Ga₃La on top of amorphous ZrO₂ by ML-r2SCAN (remark: a learned potential made the glass; this method failed a lab check) → effective work function 3.61 eV
crystalline Hf₃Ru on top of amorphous HfO₂, with 2 interfacial O atoms per nm² by ML-r2SCAN (remark: a learned potential made the glass; this method failed a lab check) → effective work function 3.58 eV
Cr₃Ta on top of amorphous SiO₂ by ML-r2SCAN (remark: a learned potential made the glass; this method failed a lab check) → effective work function 4.00 eV
crystalline ZrCu on amorphous ZrO2 with 2 O/nm² between them by ML-r2SCAN (remark: a learned potential made the glass; this method failed a lab check) → effective work function 3.59 eV